Surrogate-model predictions

With ML-estimated r²SCAN+rVV10, we obtain for the Mg(0001)/Pb2ZrTiO6(100) [perovskite (110)] interface (remark: this method failed a lab check: work of separation) a work of separation W_sep of 1.8 J m⁻². With ML-estimated r²SCAN+rVV10, we obtain for the Ti8C5(01-15)/Ti2GaN(0001) interface a work of separation W_sep of 3.9 J m⁻². With ML-estimated r²SCAN+rVV10, we obtain for the GaP(110)/AlInP2(112) [zincblende (110)] interface a work of separation W_sep of 2 J m⁻². Calculations on the IrGe(001)/YGe3(010) interface with ML-estimated r²SCAN+rVV10 yield a work of separation W_sep of 2.7 J m⁻². Calculations on In(101)/CrB-structured TaB(111) with ML-estimated r²SCAN+rVV10 (remark: this method has passed no lab check, and failed one on pairs that react) yield a work of separation W_sep of 2.4 J m⁻². Calculations on Be(0001)/Si-ended A15-structured V3Si(111) with ML-estimated r²SCAN+rVV10 (remark: this method has passed no lab check, and failed one on pairs that react) yield a work of separation W_sep of 3.3 J m⁻². With ML-estimated r²SCAN+rVV10, we obtain for Fm-3m ScAs(100) on Pnma Sb2S3(100) (remark: this method failed a lab check: work of separation) a work of separation W_sep of 0.5 J m⁻². Calculations on Ccce AuSn4(010) on P6/mmm YB2(10-11) with ML-estimated r²SCAN+rVV10 yield a work of separation W_sep of 1.9 J m⁻².